These calculated values have been blurred a little, so none is exact

formula, symmetry, case, method, remark, result
alpha-Al2O3, R-3c, Ti on Al's site next to Y on Al's site, approximate HSE, -, "binding energy of the complex ((Ti_Al–Y_Al)•• formed from Ti_Al• + Y_Al•, isolated defects minus complex) -0.24 eV"
zinc-blende ZnS, F-43m, H interstitial defect neighboring an Ag substitutional on Zn, approximate HSE, -, "binding energy of the complex (n-type limit, EF = Ec, isolated defects minus complex) -0.05 eV"
germanium, -, O interstitial defect neighboring Bi at a substitutional site, approximate HSE, -, "binding energy of the complex ((Bi_Ge–Oᵢ)• formed from Bi_Ge• + Oᵢ×, isolated defects minus complex) 0.17 eV"
monoclinic gallium sesquioxide, -, H interstitial defect neighboring a Zr substitutional on Ga, approximate HSE, -, "binding energy of the complex ((Zr_Ga–Hᵢ)× formed from Zr_Ga• + Hᵢ• + 2 e⁻, isolated defects minus complex) 0.32 eV"
tetragonal strontium titanium trioxide, -, La substitutional on Sr neighboring a F substitutional on O, approximate HSE, "sensitive to the host's soft mode; the perfect host can distort, which the reference lacks", "binding energy of the complex ((F_O–La_Sr)•• formed from F_O• + La_Sr•, isolated defects minus complex) 0.09 eV"
cubic boron monoarsenide, -, missing As atom neighboring a C substitutional on As, approximate HSE, C_As–v_As(0) can rearrange into a lower defect; v_As(0) can rearrange into a lower defect, "binding energy of the complex (neutral defects, isolated defects minus complex) 2.09 eV"
2H-WSe2, P63/mmc, Nb on W's site next to P on Se's site, approximate HSE, -, "binding energy of the complex (neutral defects, isolated defects minus complex) -0.74 eV"
hafnium(IV) silicate, I4₁/amd, N substitutional on O neighboring a F substitutional on O, approximate HSE, -, "binding energy of the complex ((F_O–N_O)× formed from F_O• + N_O′, isolated defects minus complex) 0.93 eV"
aluminium nitride, -, Si substitutional on Al neighboring a Si substitutional on Al, approximate HSE, -, "binding energy of the complex ((Si_Al–Si_Al)× formed from Si_Al′ + Si_Al•, isolated defects minus complex) 0.82 eV"
cadmium(II) telluride, -, Na substitutional on Cd neighboring a Ga substitutional on Cd, approximate HSE, -, "binding energy of the complex (neutral defects, isolated defects minus complex) 1.66 eV"
4H-carborundum, -, Cl substitutional on C neighboring an As substitutional on Si, approximate HSE, -, "binding energy of the complex ((As_Si–Cl_C)′ formed from As_Si• + Cl_C′ + e⁻, isolated defects minus complex) 1.61 eV"
diamond cubic Si, Fd-3m, C on Si's site next to Zn on Si's site, approximate HSE, -, "binding energy of the complex ((C_Si–Zn_Si)′ formed from C_Si× + Zn_Si′, isolated defects minus complex) 0.5 eV"